Estimated by a model fitted to DFT

ML-r²SCAN+rVV10 run on SrHfO3 (010) (Pnma) on top of ZnIn2Se4 (100) (I-4) finished: work of separation = 0.4 J/m²